Read every value below as a machine-learned estimate of what the stated method would give, not as a calculation or measurement. Some random noise has been added.

ML-predicted HSE06 puts the binding energy (energy released when two neutral defects form a neutral pair) for substitutional Na on the Sn site with one Li atom in an interstitial position as its nearest neighbour in SnO2 (P42/mnm) at about 3.6 eV.
ML-predicted HSE06 defect-pair binding energy for rutile GeO2 containing the O_i defect and a vacant O site as nearest neighbours (remark: all defects neutral): 7.0 eV.
Within the ML-predicted r2SCAN approximation, the segregation energy for an extra F atom between lattice sites at the interface that Si(001) forms with amorphous Y0.8Al0.2O1.5 (remark: an idealized interface; a learned potential made the glass) takes the value -2.12 eV.
For the amorphous Ca0.8Ge0.2O1.2/SiGe(001) heterointerface hosting Be on the Si sublattice (remark: an idealized interface; a learned potential made the glass), the dopant segregation energy (best interface site relative to the semiconductor interior, negative if the interface is preferred) expected from ML-predicted r2SCAN is -0.90 eV.
The interfacial segregation energy that ML-predicted r2SCAN assigns to a single Al interstitial at the interface between amorphous SrO and SiGe(001) (remark: an idealized interface; a learned potential made the glass) is about -3.71 eV.
Note that the ML-predicted r2SCAN interface segregation energy for the O_i defect at the plane of contact between Tl (hcp) and Ge(111) (remark: an idealized interface) is -1.3 eV.
Applied to HfO2(001) (baddeleyite structure) coated with Ru(0001), with O at a coverage of 1/4 ML at the boundary (remark: this method failed a lab check: a work of adhesion's change between two substrates), ML-predicted r2SCAN+rVV10 gives the interfacial work of separation (both surfaces relaxed, impurity retained by the one that binds it more strongly) as 2.1 J/m².
ML-predicted HSE06 predicts the pair binding strength (energy by which the neutral pair lies below its separate neutral constituents) for the nearest-neighbour pair of Sb on the Sn sublattice and Cr at an interstitial site in rutile SnO2 to be about 0.1 eV.
When one S atom in place of a host Si atom at the buried interface of VN-covered Si(110) (remark: an idealized interface) is treated with ML-predicted r2SCAN, the energy of segregation (dopant at the optimal interface site minus dopant in the semiconductor) is -2.0 eV.
Here the defect-pair binding energy for the first-neighbour pair formed by Zr substituting for La and a single Co interstitial in hexagonal La2O3 (remark: all defects neutral) is given by ML-predicted HSE06 as about 1.2 eV.
Our ML-predicted r2SCAN estimate of the segregation energy (best interface site versus semiconductor bulk, negative values favour pile-up) for B at a site normally held by Ge at the buried interface of Cr-covered Ge(111) (remark: an idealized interface) is about -1.12 eV.
Evaluating the segregation energy (minimum dopant energy over interface sites minus its energy within the semiconductor) for a single Mn interstitial at the buried interface of Pt-covered Ge(001) (remark: an idealized interface) with ML-predicted r2SCAN gives -1.6 eV.
